ML-estimated E_g (LiTlTe2): 0.57 electron volts
ML-estimated E_g (Na2Si0.2Sn1.8Hg3S8): 2.64 electron volts
ML-estimated Debye temperature (Au5Pb2O6): 184 K
ML-estimated enthalpy of formation ΔH_f (Ge0.7125SSb0.2375): -0.47 eV/atom
ML-estimated mean atomic volume (Ga1.88Bi0.12O3): 10.1 Å³/atom
ML-estimated ion-clamped dielectric constant (Y0.0168Al0.5432In0.03Ga0.41N): 4.3
ML-estimated E_g (Na2Y2Cr3Sb3O13): 3.10 electron volts
ML-estimated enthalpy of formation ΔH_f (Mn5In4SeO17): -1.8 eV/atom
ML-estimated E_g (Na5GaS4): 2.69 electron volts
ML-estimated lattice constant (P-62m SiCoIn): 5.107 Å
ML-estimated hardness (Sc4O3): 7.8 GPa
ML-estimated Young modulus (Na3Dy6P2FeO17): 119 GPa